Surrogate-model predictions

estimated r2SCAN+rVV10 run on YIr2 (110)/Cu (110) junction finished: work of separation = 3.67 J/m²
estimated r2SCAN+rVV10 run on Pd2Si (0001)/Ni2In3 (0001) junction finished: work of separation = 2.53 J/m²
estimated r2SCAN+rVV10 run on In (110)/NiSi2 (111) junction finished: work of separation = 1.41 J/m²
estimated r2SCAN+rVV10 run on R3m RbIO3(11-20) on P42/mnm MgSb2O6(100) finished: work of separation = 0.87 J/m²
estimated r2SCAN+rVV10 run on Fm-3m Pd(111) on C2/c BiO2(11-1) (remark: this method failed a lab check: work of separation) finished: work of separation = 1.52 J/m²
estimated r2SCAN+rVV10 run on La(001) on ZrO2(−111) (baddeleyite structure) (remark: this method failed a lab check: a work of adhesion's change between two substrates) finished: work of separation = 1.49 J/m²
estimated r2SCAN+rVV10 run on ZrW2 (110)/NbIr3 (100) junction finished: work of separation = 5.55 J/m²
estimated r2SCAN+rVV10 run on ZrN (100)/NaScO2 (0001) junction (remark: this method failed a lab check: work of separation) finished: work of separation = 0.45 J/m²
estimated r2SCAN+rVV10 run on P63/mmc Zn(0001) on I4/m Zr5Te4(100) finished: work of separation = 0.64 J/m²
estimated r2SCAN+rVV10 run on Ti3O (0001)/MgH2 (101) junction (remark: this method failed a lab check: work of separation) finished: work of separation = 2.53 J/m²
estimated r2SCAN+rVV10 run on CaGeN2 (100)/TiO2 (101) (I41/amd) junction finished: work of separation = 1.73 J/m²
estimated r2SCAN+rVV10 run on W2C (101)/PtTe (0001) junction finished: work of separation = 2.28 J/m²
estimated r2SCAN+rVV10 run on film of Mo (110) on Si2N2O (110) (remark: this method failed its lab check) finished: work of separation = 2.53 J/m²
estimated r2SCAN+rVV10 run on Pnnm CuSe2(101) on Pnma TiSi(001) finished: work of separation = 1.87 J/m²
estimated r2SCAN+rVV10 run on SnO2 (100)/PbS (100) junction finished: work of separation = 0.43 J/m²
estimated r2SCAN+rVV10 run on Pd(111) on ThO2(111) (fluorite structure) (remark: this method failed a lab check: a work of adhesion's change between two substrates) finished: work of separation = 1.31 J/m²
estimated r2SCAN+rVV10 run on P63/mmc Hf(0001) on P-3m1 Ti2O(01-11) finished: work of separation = 3.53 J/m²
estimated r2SCAN+rVV10 run on ZrGe (010)/Hf3Te2 (001) junction finished: work of separation = 0.87 J/m²
estimated r2SCAN+rVV10 run on Co2FeAl (100)/YbSi2 (11-21) junction finished: work of separation = 4.28 J/m²
estimated r2SCAN+rVV10 run on film of Ce (111) on N-terminated tungsten carbide-type TaN (0001) (remark: this method has passed no lab check, and failed one on pairs that react) finished: work of separation = 5.56 J/m²
estimated r2SCAN+rVV10 run on LaCu2 (0001)/GdNbO4 (010) junction (remark: this method failed a lab check: work of separation) finished: work of separation = 1.33 J/m²
estimated r2SCAN+rVV10 run on film of Cd (0001) on WSi-terminated W5Si3 (110) (remark: this method has passed no lab check, and failed one on pairs that react) finished: work of separation = 2.34 J/m²
estimated r2SCAN+rVV10 run on Pnma GeSe(100) on Imm2 SrSi6N8(110) finished: work of separation = 0.95 J/m²
estimated r2SCAN+rVV10 run on NiGe (101)/Cu2CdGeSe4 (001) junction (remark: this method failed a lab check: work of separation) finished: work of separation = 1.17 J/m²
estimated r2SCAN+rVV10 run on film of Ga (010) on Li3PO4 (010) (remark: this method failed a lab check: a work of adhesion's change between two substrates) finished: work of separation = 0.37 J/m²
estimated r2SCAN+rVV10 run on TiC (100)/Ir2P (100) junction finished: work of separation = 4.15 J/m²
estimated r2SCAN+rVV10 run on Ti2N (110)/La2SiO5 (100) junction (remark: this method failed a lab check: work of separation) finished: work of separation = 1.43 J/m²
estimated r2SCAN+rVV10 run on HfB12 (100)/BaTiF6 (10-10) junction (remark: this method failed a lab check: work of separation) finished: work of separation = 0.81 J/m²
estimated r2SCAN+rVV10 run on K2PtCl4 (001)/Zr3GeO8 (001) junction finished: work of separation = 0.28 J/m²
estimated r2SCAN+rVV10 run on Bi (01-15)/MgAl2Se4 (0001) junction (remark: this method failed a lab check: work of separation) finished: work of separation = 0.19 J/m²
estimated r2SCAN+rVV10 run on CoSn (10-10)/AgGaS2 (110) junction (remark: this method failed a lab check: work of separation) finished: work of separation = 1.62 J/m²
estimated r2SCAN+rVV10 run on TaNi2 (001)/Ta2C (10-10) junction finished: work of separation = 6 J/m²